Estimated by a model fitted to DFT

orthorhombic scandium monosilicide (010) on tetragonal SmSF(001) was studied in ML-estimated r²SCAN+rVV10 (remark: this method failed a lab check: work of separation), where its work of separation (WoS) equals 1.4 J/m².

Within ML-estimated r²SCAN+rVV10, tetragonal niobium arsenide (001) on hexagonal molybdenum diselenide (0001) (remark: this method failed a lab check: work of separation) is found to have a work of separation (WoS) of 1.8 J/m².

trigonal calcium magnesium nitride (10-11) on monoclinic magnesium tungstate (010) was studied in ML-estimated r²SCAN+rVV10, where its work of separation (WoS) equals 0.9 J/m².

Within ML-estimated r²SCAN+rVV10, cubic LuRh2(111) on rhombohedral magnesium titanate (0001) (remark: this method failed a lab check: work of separation) is found to have a work of separation (WoS) of 2.9 J/m².

P6422 TaSi2(0001) on Pm-3m PrHg(111) was studied in ML-estimated r²SCAN+rVV10, where its work of separation (WoS) equals 2.4 J/m².

Within ML-estimated r²SCAN+rVV10, I4/mmm TaNi2(001) on C2/m Nb2Se(001) is found to have a work of separation (WoS) of 2.2 J/m².

hexagonal ruthenium(10-10) on rhombohedral RbYS2(11-20) was studied in ML-estimated r²SCAN+rVV10 (remark: this method failed a lab check: work of separation), where its work of separation (WoS) equals 1.7 J/m².

Within ML-estimated r²SCAN+rVV10, P63/mmc Ti2GaN(0001) on Fm-3m PaAs(100) is found to have a work of separation (WoS) of 3.2 J/m².

Pm-3m NbRh3(111) on P21/c MoO2(10-1) was studied in ML-estimated r²SCAN+rVV10, where its work of separation (WoS) equals 2.6 J/m².

Within ML-estimated r²SCAN+rVV10, orthorhombic silver sulfate (001) on orthorhombic copper zinc silicon sulfide (110) is found to have a work of separation (WoS) of 0.8 J/m².

Fe(110) on TaN(10−10) (tungsten carbide structure) was studied in ML-estimated r²SCAN+rVV10 (remark: this method has passed no lab check, and failed one on pairs that react), where its interfacial cleavage energy equals 3.1 J/m².

monoclinic Ni3Sn4(001) on sodalite-type tetracalcium trialuminate (100) was studied in ML-estimated r²SCAN+rVV10 (remark: this method failed a lab check: work of separation), where its work of separation (WoS) equals 0.6 J/m².

orthorhombic chromium monoboride (010) on rhombohedral magnesium cyanamide (11-20) was studied in ML-estimated r²SCAN+rVV10 (remark: this method failed a lab check: work of separation), where its work of separation (WoS) equals 1.5 J/m².

Within ML-estimated r²SCAN+rVV10, orthorhombic Y4C5(010) on body-centered cubic niobium(100) is found to have a work of separation (WoS) of 3.8 J/m².

Within ML-estimated r²SCAN+rVV10, hafnium(0001)/magnesium titanate (10−14) (ilmenite type) (remark: this method failed a lab check: a work of adhesion's change between two substrates) is found to have an interfacial cleavage energy of 2.2 J/m².

Within ML-estimated r²SCAN+rVV10, Pd(001) on BeAl2O4(101) (olivine structure) (remark: this method failed a lab check: a work of adhesion's change between two substrates) is found to have an interfacial cleavage energy of 1.5 J/m².

Within ML-estimated r²SCAN+rVV10, chromium(110)/yttrium fluoride (001) (β-YF3 type) (remark: this method failed a lab check: a work of adhesion's change between two substrates) is found to have an interfacial cleavage energy of 0.9 J/m².

Within ML-estimated r²SCAN+rVV10, cubic boron phosphide (100) on cubic strontium titanate (100) is found to have a work of separation (WoS) of 2.5 J/m².

cuprite cuprous oxide (110) on orthorhombic silver metagermanate (001) was studied in ML-estimated r²SCAN+rVV10, where its work of separation (WoS) equals 1.7 J/m².

Fm-3m Li2Se(111) on Fm-3m PbSe(100) was studied in ML-estimated r²SCAN+rVV10, where its work of separation (WoS) equals 0.3 J/m².

Within ML-estimated r²SCAN+rVV10, cubic ZrIr3(110) on orthorhombic YGe3(021) is found to have a work of separation (WoS) of 4.1 J/m².

tetragonal germanium dioxide (100) on cubic calcium telluride (100) was studied in ML-estimated r²SCAN+rVV10, where its work of separation (WoS) equals 0.8 J/m².

CuZn(110)/Al-terminated titanium aluminum carbide 312 (0001) (312 MAX type) was studied in ML-estimated r²SCAN+rVV10 (remark: this method has passed no lab check, and failed one on pairs that react), where its interfacial cleavage energy equals 2.6 J/m².

Within ML-estimated r²SCAN+rVV10, D8m pentatungsten trisilicide (110) on body-centered cubic sodium(110) is found to have a work of separation (WoS) of 1.5 J/m².

cubic LaPb3(100) on orthorhombic silicon disulfide (110) was studied in ML-estimated r²SCAN+rVV10 (remark: this method failed a lab check: work of separation), where its work of separation (WoS) equals 0.5 J/m².

monoclinic Ag2ZnSiO4(010) on t-HfO2(100) was studied in ML-estimated r²SCAN+rVV10, where its work of separation (WoS) equals 2 J/m².

rhombohedral Pd20Te7(01-12) on hexagonal nickel antimonide (10-11) was studied in ML-estimated r²SCAN+rVV10, where its work of separation (WoS) equals 2.4 J/m².

cubic ZrIr3(100) on tetragonal MnIr(101) was studied in ML-estimated r²SCAN+rVV10, where its work of separation (WoS) equals 5.2 J/m².

Within ML-estimated r²SCAN+rVV10, CuAu-I-type platinum manganese (001) on body-centered cubic sodium(110) is found to have a work of separation (WoS) of 1.7 J/m².

Within ML-estimated r²SCAN+rVV10, P6/mmm HfB2(10-11) on P63/mcm Nb5N6(0001) is found to have a work of separation (WoS) of 2.7 J/m².

Within ML-estimated r²SCAN+rVV10, Fm-3m CaF2(110) on Pbcm TlF(100) is found to have a work of separation (WoS) of 0.3 J/m².

P21/c MoO2(10-1) on Pnma PtGe(001) was studied in ML-estimated r²SCAN+rVV10, where its work of separation (WoS) equals 1 J/m².